Estimates, from a fitted model

# ML-estimated total thermal conductivity [W/(m K)]; ML-estimated formation enthalpy [eV/atom]; ML-estimated highest phonon frequency [wavenumbers]; ML-estimated volume per atom [Å³]; ML-estimated Debye θ [kelvin]
Cu₃NbS₃.₈₇Se₀.₁₃: 3.67 -0.71 432 20 289
Cu2PO3F: 1.29 -1.7 1127 12.2 305
GeWPbO6: 1.87 -1.9 938 13.6 310
Bi2CrO4(TiO3)2 (C2/c): 1.36 -2.2 917 12.7 355
YbYO3: 4.39 -3.9 628 13.9 439
Lu₃Ga₅O₁₂: 7.4 -2.9 774 11.4 505
CuBiSeCl₂: 0.82 -0.69 255 23 192
MgSiI₀.₂N₁.₈Yb₀.₀₂O₀.₀₃: 8.2 -1.4 1062 12.8 654
NiSnNb: 6.7 -0.29 250 17.2 322
Na0.95K0.05F: 9.7 -3.0 280 12.9 474
Cr₂Si₃Se₂: 3.14 -0.39 476 16.2 396
HfAs₂O₆F₂: 3.49 -2.3 1006 14.3 321
CuBiOCl₂: 0.79 -1.0 551 18.9 213
SrBeP: 6.0 -0.8 566 20 404
CsY₀.₄₃Lu₀.₅₇F₄: 1.56 -4.0 478 18.5 244
Ga₂O₁₃Si₂W₂: 4.33 -2.4 1113 12.2 455
CrN₂: 56 -0.38 928 7.9 1003
AgAuSI₂: 0.344 -0.11 356 29 114
RbNd0.98La0.02Te2: 1.41 -1.6 140 39 171
Sn₃Bi₄Te₁₁: 0.75 -0.25 149 33 155
Fe5Sn3S7: 2.88 -0.51 385 17.3 353
C₃PbO₇: 1.43 -1.4 1767 12.2 294
Ga4MgSe7: 1.66 -0.9 332 25 234
Cs₂SiSe₃: 0.64 -1.2 485 37 122
NbRhIn: 8.1 -0.38 231 17.4 279
RbAgTe: 1.03 -0.70 132 33 159
ZnSb₂S₄: 1.17 -0.46 357 24 206
Li₂Pd₁₂P₇ (P6̄): 11.9 -0.58 434 14.6 237
Ta₂PdO₀.₆S₅.₄: 6.8 -1.0 565 18.9 240
Cs2LiBiF6: 0.64 -2.8 459 18.3 217
Al₂Zn₅P₆: 3.22 -0.46 419 18.4 397
RbAg₂Cl₃: 0.270 -1.2 201 27 141